Machine-learning estimates, not calculations

Li at a Hf site beside Ba at a Hf site in monoclinic HfO2 was studied in estimated HSE06 (remark: shallow levels aren't counted), where its 0/-1 level relative to the VBM equals 0.98 eV.
Ti at a site normally held by In adjacent to the Nb-on-Zn substitution in InGaZnO4 [P2/m] (an ordered alloy) was studied in ML-predicted HSE06 (remark: shallow levels aren't counted), where its thermodynamic charge transition level (+4/+3) from the valence band equals 1.97 eV.
Li on Si's site next to P on Si's site in α-quartz SiO2 [P3221] was studied in ML-estimated HSE06 (remark: shallow levels aren't counted), where its transition level above valence band (-1/-2) equals 3.51 eV.